{"compound": "Co2 N1 Pd1 Ti1", "space_group": "P4/mmm, tetragonal", "method": "ML-r2SCAN", "reflectance dip wavelength [nm]": 475}
{"compound": "PtSnTe4", "space_group": "P2/m", "method": "ML-r2SCAN+rVV10", "reflectance dip wavelength [nm]": 513}
{"compound": "Au2 Ge2 In1", "space_group": "I4/mmm, tetragonal", "method": "ML-r2SCAN", "reflectance dip wavelength [nm]": 620}
{"compound": "BaNaIrCu", "space_group": "R3m", "method": "ML-r2SCAN+rVV10", "reflectance dip wavelength [nm]": 563}
{"compound": "Au4 Bi1 Ir3 La2", "space_group": "P-4m2, tetragonal", "method": "ML-r2SCAN", "reflectance dip wavelength [nm]": 536}
{"compound": "Al12Rh3Cu", "space_group": "Pmmm", "method": "ML-r2SCAN", "reflectance dip wavelength [nm]": 548}
{"compound": "Mg1 Pd1 Pt1 Zn1", "space_group": "F-43m, cubic", "method": "ML-r2SCAN", "reflectance dip wavelength [nm]": 440}
{"compound": "Be3 Ir1 Pd2", "space_group": "P4/mmm, tetragonal", "method": "ML-r2SCAN", "reflectance dip wavelength [nm]": 483}
{"compound": "Y2Zr4Ta4C5N5", "space_group": "Fmm2", "method": "ML-r2SCAN", "reflectance dip wavelength [nm]": 453}
{"compound": "Ag2 Al4 Ca1 Si1", "space_group": "P63/mmc, hexagonal", "method": "ML-r2SCAN", "reflectance dip wavelength [nm]": 589}
{"compound": "C2 Ta1 Zr3", "space_group": "Fmm2, orthorhombic", "method": "ML-r2SCAN", "reflectance dip wavelength [nm]": 444}
{"compound": "Co2 In2 Rh4 Sc8 Zn3", "space_group": "P-3, trigonal", "method": "ML-r2SCAN", "reflectance dip wavelength [nm]": 466}